Rough figures, taken from calculations and perturbed at random

With approximate hybrid DFT (HSE06), we obtain for the vacancy in cubic diamond (carbon) a (0/+) level relative to the valence band maximum of 0.85 eV.
Calculations on the complex formed by a Hf vacancy defect and Ti substituting for Hf in m-hafnia with approximate hybrid DFT (HSE06) (remark: Ti_Hf–v_Hf(-4) may not be converged; some electrons of Ti_Hf–v_Hf(-5) may be the host's own; Ti_Hf–v_Hf(-5) may not be converged; Ti_Hf–v_Hf can rearrange into a lower defect) yield a (5-/4-) level relative to the valence band maximum of 4.72 eV.
With approximate hybrid DFT (HSE06), we obtain for the complex formed by Y substituting for Zr and F substituting for O in zircon-type ZrSiO₄ a (0/+) level relative to the valence band maximum of -0.26 eV.
With approximate hybrid DFT (HSE06), we obtain for the complex formed by Mg substituting for Al and Cl substituting for O in sapphire (aluminum oxide) (remark: Cl_O–Mg_Al(-2) has rearranged away from the named sites; the host may rearrange around Cl_O–Mg_Al(-2); at or just beyond a band edge in HSE06) a (2-/0) level relative to the valence band maximum of 8.51 eV.
Calculations on the complex formed by a La vacancy defect and F substituting for O in rhombohedral LAO with approximate hybrid DFT (HSE06) yield a (0/+) level relative to the valence band maximum of -0.2 eV.
With approximate hybrid DFT (HSE06), we obtain for the complex formed by Ge substituting for Zr and C substituting for O in monoclinic zirconium dioxide (remark: the host may rearrange around C_O–Ge_Zr(+6); C_O–Ge_Zr(+6) may not be converged) a (4+/6+) level relative to the valence band maximum of 1.61 eV.
Calculations on Al on Ga's site next to Ca on Ga's site in wurtzite GaN (space group P63mc) with approximate hybrid DFT (HSE06) yield a (0/+) level relative to the valence band maximum of 0.68 eV.
With approximate hybrid DFT (HSE06), we obtain for the complex formed by an O vacancy defect and In substituting for Sn in rutile stannic oxide (space group P4₂/mnm) (remark: at or just beyond a band edge in HSE06) a (-/+) level relative to the valence band maximum of 2.53 eV.
With approximate hybrid DFT (HSE06), we obtain for O vacancy in wurtzite BeO (space group P63mc) a (2-/0) level relative to the valence band maximum of 8.66 eV.
Calculations on the complex formed by N substituting for O and N substituting for O in monoclinic IGZO (space group P2/m) (ordered alloy structure) with approximate hybrid DFT (HSE06) (remark: N_O–N_O(+4) can rearrange into a lower defect; N_O–N_O(+4) may not be converged; N_O–N_O(+3) may not be converged) yield a (3+/4+) level relative to the valence band maximum of 1.68 eV.
Calculations on the complex formed by interstitial H and Y substituting for La in hexagonal lanthana (space group P3̄m1) with approximate hybrid DFT (HSE06) yield a (-/+) level relative to the valence band maximum of 3.59 eV.
Calculations on In on Si's site next to interstitial O in diamond cubic Si (space group Fd-3m) with approximate hybrid DFT (HSE06) yield a (-/0) level relative to the valence band maximum of 0.8 eV.
With approximate hybrid DFT (HSE06), we obtain for the complex formed by Zr substituting for Y and Zr substituting for Y in C-type yttria a (-/0) level relative to the valence band maximum of 5.55 eV.
With approximate hybrid DFT (HSE06), we obtain for Zr on Si's site next to a vacancy of O in α-quartz SiO2 (space group P3221) (remark: Zr_Si–v_O(+2) may not be converged) a (0/2+) level relative to the valence band maximum of 3.23 eV.
With approximate hybrid DFT (HSE06), we obtain for the complex formed by Mg substituting for Ga and C substituting for O in beta-gallium(III) oxide (space group C2/m) (remark: the host may rearrange around C_O–Mg_Ga(+3)) a (2+/3+) level relative to the valence band maximum of 2.31 eV.
Calculations on the complex formed by N substituting for O and Li substituting for Zn in B4 zinc(II) oxide with approximate hybrid DFT (HSE06) (remark: the host may rearrange around Li_Zn–N_O(+4); the host may rearrange around Li_Zn–N_O(+2)) yield a (2+/4+) level relative to the valence band maximum of 0.04 eV.